amorphous Si0.64Al0.23B0.08Y0.05O1.82 by ML-r²SCAN (remark: a learned potential made the glass) → zero-frequency dielectric constant 4.9
amorphous Hf0.82Te0.15Ge0.03O2 by ML-r²SCAN (remark: a learned potential made the glass) → zero-frequency dielectric constant 18
amorphous Ge21In37Se42 by ML-r²SCAN (remark: a learned potential made the glass) → zero-frequency dielectric constant 26
amorphous Se89Si11 oxide by ML-r²SCAN (remark: a learned potential made the glass) → zero-frequency dielectric constant 9